Machine-learning estimates, not calculations

1. HfO2 (001) (Pbca) grown on PbS (110) (Fm-3m): estimated r²SCAN+rVV10 interfacial work of separation 0.55 J m⁻²
2. Y3Ge5 (011) (Fdd2) grown on Pd (100) (Fm-3m): estimated r²SCAN+rVV10 interfacial work of separation 3.8 J m⁻²
3. Pt2Si (112) (I4/mmm) grown on BiVO4 (110) (C2/c): estimated r²SCAN+rVV10 (remark: this method failed a lab check: work of separation) interfacial work of separation 0.9 J m⁻²
4. ZnS (100) (F-43m) grown on YTaO4 (001) (P2/c): estimated r²SCAN+rVV10 interfacial work of separation 1.16 J m⁻²
5. KErTe2 (10-14) (R-3m) grown on SrZn2P2 (10-11) (P-3m1): estimated r²SCAN+rVV10 interfacial work of separation 0.5 J m⁻²
6. Nb(110) on Nb2C(0001) (anti-CdI2 structure): estimated r²SCAN+rVV10 (remark: this method has passed no lab check, and failed one on pairs that react) interfacial work of separation 5.07 J m⁻²
7. P-3m1 TiSe2(0001) on P6/mmm YCu5(10-10): estimated r²SCAN+rVV10 interfacial work of separation 2 J m⁻²
8. ZrRh3 (100) (Pm-3m) grown on Bi2O2Te (101) (I4/mmm): estimated r²SCAN+rVV10 (remark: this method failed a lab check: work of separation) interfacial work of separation 2.42 J m⁻²
9. Pd2B (101) (Pnnm) grown on ZrO2 (210) (Pca21): estimated r²SCAN+rVV10 (remark: this method failed a lab check: work of separation) interfacial work of separation 1.77 J m⁻²
10. Zr (0001) coating on GaN (11−20) (wurtzite type): estimated r²SCAN+rVV10 (remark: this method failed its lab check) interfacial work of separation 3.18 J m⁻²
11. Pm-3m SrHg(100) on Fddd SrN6(011): estimated r²SCAN+rVV10 (remark: this method failed a lab check: work of separation) interfacial work of separation 0.73 J m⁻²
12. ScRh3 (100) (Pm-3m) grown on TiAlN2 (001) (P4/mmm) [rock salt (100)]: estimated r²SCAN+rVV10 interfacial work of separation 3.75 J m⁻²
13. Ti (0001) (P63/mmc) grown on Cu2CdGeSe4 (103) (I-42m): estimated r²SCAN+rVV10 (remark: this method failed a lab check: work of separation) interfacial work of separation 3.13 J m⁻²
14. LuPd (110) (Pm-3m) grown on Bi (01-12) (R-3m): estimated r²SCAN+rVV10 interfacial work of separation 1.68 J m⁻²
15. HfC (100) (Fm-3m) grown on LuIr2 (100) (Fd-3m): estimated r²SCAN+rVV10 interfacial work of separation 3.05 J m⁻²
16. F-43m CdS(110) on Fd-3m Lu2Ti2O7(110): estimated r²SCAN+rVV10 interfacial work of separation 0.5 J m⁻²
17. SrTiN2 (001) (P4/nmm) grown on AgBr (100) (Fm-3m): estimated r²SCAN+rVV10 interfacial work of separation 1.29 J m⁻²
18. HfO2 (010) (Pbca) grown on Sr3SiO (010) (Pnma): estimated r²SCAN+rVV10 interfacial work of separation 2.07 J m⁻²
19. Be (0001) coating on Ta2B (101) (CuAl2 type): estimated r²SCAN+rVV10 (remark: this method has passed no lab check, and failed one on pairs that react) interfacial work of separation 3.96 J m⁻²
20. ZrSi2 (010) (Cmcm) grown on GdNbO4 (010) (C2/c): estimated r²SCAN+rVV10 (remark: this method failed a lab check: work of separation) interfacial work of separation 1.99 J m⁻²
21. WSi2 (110) (I4/mmm) grown on Gd3BiO3 (001) (C2/m): estimated r²SCAN+rVV10 (remark: this method failed a lab check: work of separation) interfacial work of separation 1.6 J m⁻²
22. Zn (0001) coating on BaWO4 (001) (scheelite type): estimated r²SCAN+rVV10 (remark: this method failed a lab check: a work of adhesion's change between two substrates) interfacial work of separation 0.34 J m⁻²
23. HfTe2 (0001) (P-3m1) grown on TlInSe2 (100) (I4/mcm): estimated r²SCAN+rVV10 (remark: this method failed a lab check: work of separation) interfacial work of separation 0.24 J m⁻²
24. Rh2P (111) (Fm-3m) grown on YB12 (111) (Fm-3m): estimated r²SCAN+rVV10 interfacial work of separation 3.37 J m⁻²